Machine-learning estimates, not calculations

Formula	Space group	System	Theory	Remark	Result
baddeleyite-type HfO2	-	Li_Hf substitutional defect paired with Sr at a site normally held by Hf at nearest-neighbour distance	ML-HSE06	-	energy released by the reaction Li_Hf(-1) + Sr_Hf(-2) → Li_Hf–Sr_Hf(-3) 0.94 eV
β-Ga2O3	-	F_O-Mo_Ga complex	ML-HSE06	-	binding energy (positive if they attract) (between neutral defects) 0.07 eV
SiGe, ordered as zinc blende (the real alloy is random)	-	interstitial Mn and an interstitial Co atom on neighbouring sites	estimated HSE06	-	binding energy for E_F pinned at the valence band's top -0.14 eV
beta-Si3N4	P63/m	P in place of one Si atom paired with Y in place of one Si atom	surrogate HSE06	shallow levels aren't counted	energy of the -2/-4 transition above the valence band top 5.48 eV
3C-SiC	-	Sn_C–V_C complex with charge -2	ML-predicted r2SCAN	-	activation energy for migration 5.32 eV
cubic BN	-	Re on the B sublattice directly beside one In atom in place of a host B atom	surrogate HSE06	-	complex binding energy for total charge +1 0.22 eV
α-Al2O3	-	N on O's site next to S on O's site	ML-predicted HSE06	-	energy released by the reaction N_O(+3) + S_O(+2) → N_O–S_O(+5) 0.34 eV
rhombohedral LaAlO3	-	Br_O-K_Al pair	ML-estimated HSE06	shallow levels aren't counted	position of the +3/+2 level above the VBM 0.48 eV
ZrO2	-	+1 state of Nb atom at an interstitial site, tetragonal	ML-predicted HSE06	-	diffusion barrier 1.87 eV
Hf0.5Zr0.5O2 in hafnia's polar orthorhombic form, with Hf and Zr in alternate (001) planes	-	substitutional Ge on the Zr sublattice next to N substituting for O	surrogate HSE06	-	binding energy (positive if they attract) (Ge_Zr(0) + N_O(+5) → Ge_Zr–N_O(+5)) 1.89 eV
wurtzite GaN	-	V_Ga-Ni_i pair	estimated HSE06	-	neutral complex dissociation energy 3.96 eV
low quartz (silica)	-	antimony dopant on a silicon site adjacent to a vanadium interstitial	ML-HSE06 hybrid DFT	-	pair binding energy (neutral defects, > 0 is attractive) 3.19 eV
diamond	-	+2 state of C-site Sr with an adjacent C vacancy	ML-estimated r2SCAN	-	migration barrier 8.68 eV
rutile GeO2	P42/mnm	Se on O's site next to interstitial vanadium (V, which isn't a vacancy)	ML-hybrid DFT (HSE06)	-	binding energy (positive if they attract) (Se_O(0) + vanadium_i(0) → Se_O–vanadium_i(0)) 0.4 eV
diamond-cubic Ge	Fd-3m	Pd on Ge's site next to interstitial Ni	surrogate HSE06	-	stabilization energy of the pair in Pd_Ge(-1) + Ni_i(0) → Pd_Ge–Ni_i(-1) 0.51 eV
alpha-CaF2	-	Ge on Ca's site next to interstitial Ni	ML-estimated HSE06	-	defect-pair binding energy for Ge_Ca(-2) + Ni_i(-1) → Ge_Ca–Ni_i(-3) 1.46 eV
wurtzite BeO	-	Zr_Be + V_Be complex in charge state -2	ML-predicted r2SCAN	-	energy barrier for diffusion (excluding formation) 2.39 eV
silicon	-	substitutional Ag on the Si site with the Cr interstitial as its nearest neighbour	ML-predicted HSE06	-	binding energy (positive if they attract) (Ag_Si(0) + Cr_i(+1) → Ag_Si–Cr_i(+1)) 1.03 eV
ZnSe	F-43m	Zn-site Sb with an adjacent Zn vacancy in the +1 charge state, zinc-blende	estimated HSE06	-	kinetic barrier to long-range diffusion 1.81 eV
bixbyite In2O3	-	complex of an interstitial Co atom and the K-on-In substitution at nearest-neighbour separation	estimated HSE06	shallow levels aren't counted	location of ε(+1/0) above the valence band edge 1.46 eV
rock-salt MgO	-	nearest-neighbor pair of substitutional yttrium on the magnesium sublattice and germanium in place of one magnesium atom	estimated HSE06	shallow levels aren't counted	ε(+3/+1) above the valence band maximum 3.78 eV
zinc-blende ZnS	-	As_S–V_S pair, q = +3	estimated r2SCAN	-	activation energy for migration 1.73 eV
zinc-blende InP	-	complex of arsenic at an indium site and zinc in place of one indium atom	surrogate HSE06	-	binding energy (positive if they attract) (As_In(+2) + Zn_In(-1) → As_In–Zn_In(+1)) 0.59 eV
2H-MoS2	P63/mmc	nearest-neighbor pair of a chromium interstitial and a F_S substitution	ML-HSE06	shallow levels aren't counted	0/-1 charge-state transition energy above the VBM 1.37 eV
wurtzite ZnO	P63mc	nearest-neighbor pair of a Te atom occupying an O site and S in place of one O atom	ML-estimated HSE06	shallow levels aren't counted	position of the +2/+1 level above the VBM 0.55 eV
cuprite Cu2O	-	substitutional F on the O sublattice next to In at a Cu site	surrogate HSE06	shallow levels aren't counted	energy of the +1/0 transition above the valence band top 0.32 eV